Estimated by a model fitted to DFT

{"formula": "Au(111) on BaWO4(101) (scheelite structure)", "xc": "estimated r2SCAN+rVV10", "remark": "this method failed a lab check: a work of adhesion's change between two substrates", "separation work [J/m2]": 0.45}
{"formula": "Cu3Au(111)–Ti-terminated Ti2AlC(0001) (211 MAX type) interface", "xc": "estimated r2SCAN+rVV10", "remark": "this method has passed no lab check, and failed one on pairs that react", "separation work [J/m2]": 4.12}
{"formula": "film of Pd7Se4(010) on Pt2Si3(0001)", "xc": "estimated r2SCAN+rVV10", "ideal work of separation (W_sep) [J/m2]": 2.54}
{"formula": "Al(001)–ZrN(001) (rock salt type) interface", "xc": "estimated r2SCAN+rVV10", "remark": "this method has passed no lab check, and failed one on pairs that react", "separation work [J/m2]": 1.84}
{"formula": "Pt(001)–CaWO4(112) (scheelite type) interface", "xc": "estimated r2SCAN+rVV10", "remark": "this method failed a lab check: a work of adhesion's change between two substrates", "separation work [J/m2]": 0.82}
{"formula": "Fm-3m NaI(100) on Fd-3m Gd2Ti2O7(100)", "xc": "estimated r2SCAN+rVV10", "ideal work of separation (W_sep) [J/m2]": 0.41}
{"formula": "film of β-W(100) on Nb3Si(100)", "xc": "estimated r2SCAN+rVV10", "ideal work of separation (W_sep) [J/m2]": 5.82}
{"formula": "film of OsSi(110) on NaCl(110)", "xc": "estimated r2SCAN+rVV10", "ideal work of separation (W_sep) [J/m2]": 0.51}
{"formula": "film of In(101) on TmAu(100)", "xc": "estimated r2SCAN+rVV10", "ideal work of separation (W_sep) [J/m2]": 2.24}
{"formula": "film of Ti6Ge5(110) on Ta2Ni(101)", "xc": "estimated r2SCAN+rVV10", "ideal work of separation (W_sep) [J/m2]": 4.89}
{"formula": "film of Na(110) on YB6(110)", "xc": "estimated r2SCAN+rVV10", "ideal work of separation (W_sep) [J/m2]": 1.64}
{"formula": "film of Rh(111) on tetragonal MoO2(101)", "xc": "estimated r2SCAN+rVV10", "ideal work of separation (W_sep) [J/m2]": 2.57}
{"formula": "film of ZrC(100) on Na(100)", "xc": "estimated r2SCAN+rVV10", "ideal work of separation (W_sep) [J/m2]": 0.8}
{"formula": "RuAl(110)–VB(111) (CrB type) interface", "xc": "estimated r2SCAN+rVV10", "remark": "this method has passed no lab check, and failed one on pairs that react", "separation work [J/m2]": 4.68}
{"formula": "I4/m Nb5Se4(100) on P42/mmc PtS(001)", "xc": "estimated r2SCAN+rVV10", "remark": "this method failed a lab check: work of separation", "ideal work of separation (W_sep) [J/m2]": 1.11}
{"formula": "film of CoAl(110) on HfS3(001)", "xc": "estimated r2SCAN+rVV10", "remark": "this method failed a lab check: work of separation", "ideal work of separation (W_sep) [J/m2]": 1.23}